Output of a DFT surrogate for materials that may not exist (not simulated directly):

At the ML-r²SCAN with HSE06 band edges level, Ho on Ca's site in Sr2Ca(GaO3)2 (C2/m) (in the growth that favours it most) (remark: further charges may be stable) shows a formation energy for EF in the middle of the band gap of -0.7 eV.

According to ML-r²SCAN with HSE06 band edges, an Al_Ge center in monoclinic Ge(SO₃)₂ (P2₁/c) (at the defect's most favorable μ limit) (remark: further charges may be stable) has a formation energy for EF in the middle of the band gap of 0.8 eV.

According to ML-r²SCAN with HSE06 band edges, a F_O center in rhombohedral KErO₂ (R3̄m) (at the defect's most favorable μ limit) (remark: further charges may be stable) has a formation energy for EF in the middle of the band gap of 0.0 eV.

At the ML model of the study of a defect (r²SCAN, against HSE06's band edges) level, Sn on Bi's site in Bi4Te3S3 (Cm) (remark: further charges may be stable) shows a formation energy of the defect with the Fermi level at mid-gap, under growth conditions that favour it of 0.4 eV.

At the ML model of the study of a defect (r²SCAN, against HSE06's band edges) level, a Hᵢ center in orthorhombic ErInO₃ (Ibca) (remark: further charges may be stable) shows a formation energy of the defect with the Fermi level at mid-gap, under growth conditions that favour it of 0.1 eV.

According to ML-r²SCAN with HSE06 band edges, a Naᵢ center in orthorhombic InP₂ (Pna2₁) (at the defect's most favorable μ limit) (remark: further charges may be stable) has a formation energy for EF in the middle of the band gap of 1.0 eV.

At the ML-r²SCAN with HSE06 band edges level, a N_O center in orthorhombic Ni₅Al₆O₁₄ (Pmma) (at the defect's most favorable μ limit) (remark: further charges may be stable) shows a formation energy for EF in the middle of the band gap of 2.1 eV.

According to ML-r²SCAN+rVV10 with HSE06 band edges, a F_Te center in monoclinic Cu₂CdGeTe₂Se₂ (C2) (at the defect's most favorable μ limit) (remark: further charges may be stable) has a formation energy for EF in the middle of the band gap of 1.5 eV.

At the ML-r²SCAN+rVV10 with HSE06 band edges level, a Cd_Cl center in trigonal Cs₃SrCd₂Cl₉ (P3̄m1) (at the defect's most favorable μ limit) (remark: further charges may be stable) shows a formation energy for EF in the middle of the band gap of 0.6 eV.

According to ML-r²SCAN+rVV10 with HSE06 band edges, a Va_S center in monoclinic SnS₂ (P2₁/c) (at the defect's most favorable μ limit) (remark: further charges may be stable) has a formation energy for EF in the middle of the band gap of 0.7 eV.

According to ML-r²SCAN with HSE06 band edges, a Cu_Mg center in cubic Ra₂MgWO₆ (Fm3̄m) (at the defect's most favorable μ limit) (remark: further charges may be stable) has a formation energy for EF in the middle of the band gap of 0.4 eV.

At the ML-r²SCAN with HSE06 band edges level, N on O's site in AlSiO3 (P-31m) (in the growth that favours it most) (remark: further charges may be stable) shows a formation energy for EF in the middle of the band gap of 1.6 eV.

At the ML-r²SCAN with HSE06 band edges level, a Va_Ta center in monoclinic AlTaO₄ (P2/c) (at the defect's most favorable μ limit) (remark: further charges may be stable) shows a formation energy for EF in the middle of the band gap of 6.8 eV.

At the ML-r²SCAN with HSE06 band edges level, a N_O center in tetragonal ZrSiO₄ (I4₁/a) (at the defect's most favorable μ limit) (remark: further charges may be stable) shows a formation energy for EF in the middle of the band gap of 1.8 eV.

According to ML-r²SCAN with HSE06 band edges, a N_O center in monoclinic CaH₂P₂O₇ (C2/c) (at the defect's most favorable μ limit) (remark: further charges may be stable) has a formation energy for EF in the middle of the band gap of 2.4 eV.

According to ML-r²SCAN+rVV10 with HSE06 band edges, a Tiᵢ center in trigonal TiS₂ (P3̄m1) (at the defect's most favorable μ limit) (remark: further charges may be stable) has a formation energy for EF in the middle of the band gap of -0.5 eV.